# Neural-network predictions for known or invented materials (not calculations)

With ML-G0W0 with spin-orbit coupling, we obtain for HgMg2BeTe4 (Pmn2_1) a predicted VBM–CBM gap of 2.49 eV.
Calculations on amorphous B73Na27 oxynitride with 45% N with ML-r²SCAN+rVV10 (remark: a learned potential made the glass) yield a Young's modulus of 59 GPa.